Estimates, from a fitted model

For each compound: ML-estimated volume per atom [Å³ per atom]; ML-estimated elastic modulus E [GPa]; ML-estimated highest Γ-point phonon frequency [cm⁻¹]; ML-estimated thermal conductivity k [W/(m K)]
LiTi2V3O12 12.49, 112, 990, 2.78
ScBN2 10.08, 212, 1600, 20.2
RbBi2SO3F5 16.39, 39.8, 920, 0.68
Ce3BCCl3 21.7, 83, 680, 2.89
Sr2MnSb4Te3O8 20.7, 56, 620, 1.35
hexagonal AgAlCa [No. 187] 22.6, 73, 280, 35.2
Ba17Nd16O57Pt4Zn8 15.27, 137, 650, 1.30
Na5Li2TmF10 12.25, 59, 540, 1.80
orthorhombic TbNiO3 [No. 62] 10.65, 185, 590, 3.22
Se0.3S1.7O5F2 14.58, 15.5, 1500, 1.56
CrReOF9 13.90, 24.3, 990, 1.26
V3Fe2BO12 12.61, 101, 1100, 3.87
Nb2TlAuBr10Cl4 30.8, 16.1, 390, 0.473
BC6CsO5Si2 15.97, 67, 2000, 5.2
AsIO2F8 14.97, 21.3, 1000, 1.08
PrRu3Cu 16.53, 140, 290, 14.2
Ru2Zn2O7 10.77, 192, 710, 5.3